Estimated by a model fitted to DFT

{"compound": "Ru(0001)/orthorhombic perovskite-type NaTaO3(001) interface", "method": "ML-estimated r2SCAN+rVV10", "remark": "this method failed a lab check: a work of adhesion's change between two substrates", "ideal work of separation [J/m^2]": 1.26}
{"compound": "HfTe5(010)/Pd(110) junction", "method": "ML-estimated r2SCAN+rVV10", "ideal work of separation [J/m^2]": 1.92}